None of the values below was calculated or measured; each is a machine-learned estimate of what the named method would yield. Some random noise has been added.

As for the Ni_i defect adjacent to Cr at a site normally held by Ce in CeO2, the pair binding energy (neutral charge states, negative if unbound) with estimated HSE06 comes out at 2.77 eV.
Estimated HSE06 puts the complex binding energy (sum of the two neutral formation energies minus that of the neutral pair) for the Ti-on-Mo substitution with an added Na atom on top of the layer as its nearest neighbour in monolayer MoS2 at about 2.1 eV.
The binding energy (separated minus paired, all defects neutral) that estimated HSE06 assigns to F substituting for Mo with Bi occupying one Mo site as its nearest neighbour in monolayer MoTe2 is 1.7 eV.
For a defect pair in Hf0.5Zr0.5O2 in hafnia's polar orthorhombic form, with Hf and Zr in alternate (001) planes with Bi at a site normally held by O next to Na at an interstitial site (remark: all defects neutral), the estimated HSE06 pairwise binding energy is 2.63 eV.
We report the estimated HSE06 pair dissociation energy (energy needed to split the neutral pair into isolated neutral defects) for the Ga monovacancy directly beside the Hf interstitial in zinc-blende GaAs as about 4.7 eV.
In estimated HSE06, the pair stabilization energy (energy saved by combining two neutral defects into a neutral complex) associated with a complex of the N_i defect and the Si-on-Sn substitution at nearest-neighbour separation in SnO (P4/nmm) is 2.0 eV.
